compound, symmetry, method, result
H5BCCl, Cmc21, ML-r2SCAN meta-GGA, ε_elec from r2SCAN 2.4
BaTeO4 (barium tellurate), P21/c, ML-HSE06 hybrid DFT, optical permittivity ε_opt 3.2
Ta2SeO6, P-31m, ML-r2SCANh, optical permittivity ε_opt 5.0
Hf3GeO8, P21, ML-HSE06 hybrid DFT, optical permittivity ε_opt 4.2
Ag2Mg2AlV3O12, Cc, ML-r2SCAN meta-GGA, ε_elec from r2SCAN 4.1
NaTlO2, R-3m, ML-r2SCAN meta-GGA, optical permittivity ε_opt 4.7
CaKInF6, P42nm, ML-HSE06 hybrid DFT, optical permittivity ε_opt 1.9
BeThO3, Pm-3m, ML-HSE06 hybrid DFT, optical permittivity ε_opt 4.8
K2BaCaNb2O8, P-3m1, ML-r2SCAN meta-GGA, ε_elec from r2SCAN 3.1
BaGeF6 (barium fluorogermanate), R-3, ML-HSE06 hybrid DFT, optical permittivity ε_opt 2.2
CsCuBr3, P1, ML-HSE06 hybrid DFT, optical permittivity ε_opt 4.0
CaFePuO6, P-31c, ML-r2SCAN+U and HSE06, optical permittivity ε_opt 4.9